{"formula": "Fe dissolved in Mo at 600 K", "xc": "ML-r²SCAN", "free energy of grain boundary segregation [eV]": -0.6}